Surrogate-model predictions (not simulated directly)

1. Ho2O2S (space group P-3m1), interstitial H, in the growth that favours it most: ML-r2SCAN with HSE06 band edges (remark: further charges may be stable) formation energy for E<sub>F</sub> in the middle of the band gap 1.70 eV
2. AgS<sub>2</sub>Sc (space group I4<sub>1</sub>/amd, no. 141), F-for-S substitution, in the growth that favours it most: ML-r2SCAN with HSE06 band edges (remark: further charges may be stable) formation energy for E<sub>F</sub> in the middle of the band gap 1.27 eV
3. Na3PSe3S (space group R3c), P vacancy, in the growth that favours it most: ML-r2SCAN with HSE06 band edges (remark: further charges may be stable) formation energy for E<sub>F</sub> in the middle of the band gap 1.73 eV
4. O<sub>12</sub>WY<sub>6</sub> (space group R-3, no. 148), Zr-for-Y substitution, in the growth that favours it most: ML-r2SCAN with HSE06 band edges (remark: further charges may be stable) formation energy for E<sub>F</sub> in the middle of the band gap -0.83 eV
5. Mg<sub>2</sub>O<sub>3</sub> (space group C2/m, no. 12), F-for-O substitution, in the growth that favours it most: ML-r2SCAN with HSE06 band edges (remark: further charges may be stable) formation energy for E<sub>F</sub> in the middle of the band gap 0.91 eV
6. CuZn2GaTe4 (space group I-42m), Li on Zn's site: an ML model of the study of a defect (r2SCAN, against HSE06's band edges) (remark: further charges may be stable) defect formation energy E<sub>f</sub> (E<sub>F</sub> at midgap, most favorable chemical potentials) -0.15 eV
7. CdMg<sub>3</sub>O<sub>4</sub> (space group Pmmm, no. 47), Cu-for-Mg substitution: an ML model of the study of a defect (r2SCAN, against HSE06's band edges) (remark: further charges may be stable) defect formation energy E<sub>f</sub> (E<sub>F</sub> at midgap, most favorable chemical potentials) 0.34 eV
8. Mg<sub>3</sub>O<sub>6</sub>Te (space group Pna2<sub>1</sub>, no. 33), Si-for-O substitution: an ML model of the study of a defect (r2SCAN, against HSE06's band edges) (remark: further charges may be stable) defect formation energy E<sub>f</sub> (E<sub>F</sub> at midgap, most favorable chemical potentials) 7.19 eV
9. RhS<sub>3</sub>Sb (space group Pnma, no. 62), Sb vacancy, in the growth that favours it most: ML-r2SCAN with HSE06 band edges (remark: further charges may be stable) formation energy for E<sub>F</sub> in the middle of the band gap 1.11 eV
10. BCaO<sub>5</sub>P (space group P3<sub>2</sub>21, no. 154), O vacancy, in the growth that favours it most: ML-r2SCAN with HSE06 band edges (remark: further charges may be stable) formation energy for E<sub>F</sub> in the middle of the band gap 1.74 eV
11. KMgP3O9 (space group P-6c2), interstitial H, in the growth that favours it most: ML-r2SCAN with HSE06 band edges (remark: further charges may be stable) formation energy for E<sub>F</sub> in the middle of the band gap 1.77 eV
12. Mg<sub>2</sub>O<sub>4</sub>Si (space group Pnma, no. 62), Cl-for-O substitution: an ML model of the study of a defect (r2SCAN, against HSE06's band edges) (remark: further charges may be stable) defect formation energy E<sub>f</sub> (E<sub>F</sub> at midgap, most favorable chemical potentials) 1.74 eV
13. As<sub>7</sub>Ca<sub>3</sub>NSi<sub>4</sub>Zn<sub>2</sub> (space group C2, no. 5), Si-on-Zn antisite, in the growth that favours it most: ML-r2SCAN with HSE06 band edges (remark: further charges may be stable) formation energy for E<sub>F</sub> in the middle of the band gap 1.52 eV
14. GaInSe<sub>3</sub> (space group P-1, no. 2), Se vacancy, in the growth that favours it most: ML-r2SCAN with HSE06 band edges (remark: further charges may be stable) formation energy for E<sub>F</sub> in the middle of the band gap 1.12 eV
15. O<sub>4</sub>SnZn<sub>2</sub> (space group Imma, no. 74), vanadium in an interstitial position: an ML model of the study of a defect (r2SCAN, against HSE06's band edges) (remark: further charges may be stable) defect formation energy E<sub>f</sub> (E<sub>F</sub> at midgap, most favorable chemical potentials) -0.12 eV
16. BaCuScSeTe<sub>2</sub> (space group Cmcm, no. 63), Dy-for-Cu substitution, in the growth that favours it most: ML-r2SCAN+rVV10 with HSE06 band edges (remark: further charges may be stable) formation energy for E<sub>F</sub> in the middle of the band gap 2.49 eV
17. MgO<sub>4</sub>W (space group P2/c, no. 13), Al-for-Mg substitution: an ML model of the study of a defect (r2SCAN, against HSE06's band edges, with one trapped carrier's self-interaction removed) (remark: further charges may be stable) defect formation energy E<sub>f</sub> (E<sub>F</sub> at midgap, most favorable chemical potentials) -0.74 eV
18. CaMgSe<sub>2</sub> (space group P3<sub>1</sub>21, no. 152), H in an interstitial position: an ML model of the study of a defect (r2SCAN, against HSE06's band edges) (remark: further charges may be stable) defect formation energy E<sub>f</sub> (E<sub>F</sub> at midgap, most favorable chemical potentials) 1.75 eV
19. BiHf<sub>8</sub>O<sub>32</sub>Zr<sub>7</sub> (space group Cmm2, no. 35), F-for-O substitution, in the growth that favours it most: ML-r2SCAN with HSE06 band edges (remark: further charges may be stable) formation energy for E<sub>F</sub> in the middle of the band gap 0.02 eV
20. AuGaS<sub>2</sub> (space group Cc, no. 9), O-for-S substitution, in the growth that favours it most: ML-r2SCAN with HSE06 band edges (remark: further charges may be stable) formation energy for E<sub>F</sub> in the middle of the band gap 0.92 eV
21. F<sub>30</sub>O<sub>6</sub>Te<sub>7</sub> (space group R-3, no. 148), Br-for-Te substitution: an ML model of the study of a defect (r2SCAN+rVV10, against HSE06's band edges) (remark: further charges may be stable) defect formation energy E<sub>f</sub> (E<sub>F</sub> at midgap, most favorable chemical potentials) 3.71 eV
22. CdMg<sub>2</sub>Se<sub>4</sub>Zn (space group I-42m, no. 121), F-for-Se substitution, in the growth that favours it most: ML-r2SCAN+rVV10 with HSE06 band edges (remark: further charges may be stable) formation energy for E<sub>F</sub> in the middle of the band gap 1.29 eV
23. GaInP<sub>2</sub> (space group I-42d, no. 122), Li-for-In substitution, in the growth that favours it most: ML-r2SCAN with HSE06 band edges (remark: further charges may be stable) formation energy for E<sub>F</sub> in the middle of the band gap 1.24 eV
24. IrP<sub>2</sub> (space group P2<sub>1</sub>/c, no. 14), O-for-P substitution, in the growth that favours it most: ML-r2SCAN with HSE06 band edges (remark: further charges may be stable) formation energy for E<sub>F</sub> in the middle of the band gap 1.74 eV